| Formula | Space group | Theory | E_coh [eV per atom] |
|---|---|---|---|
| Ca1 Cu1 O7 P2 | No. 8 | ML-r2SCAN | 5.39 |
| O72 Pb1 Sr11 V24 | No. 6 | ML-r2SCAN | 5.93 |
| W3Tc9Ge | P63/mmc | ML-r2SCAN | 6.37 |
| Ag1 Al10 La1 Li2 | No. 25 | ML-r2SCAN | 3.46 |
| F2 Na5 O4 Tc1 | No. 38 | ML-r2SCAN | 4.19 |
| Fe1 H4 K1 O4 | No. 38 | ML-r2SCAN | 4.00 |
| Hf3CaO | Cmcm | ML-r2SCAN | 5.83 |
| Gd5Cu2Bi3W4O26 | P21/c | ML-r2SCAN | 6.02 |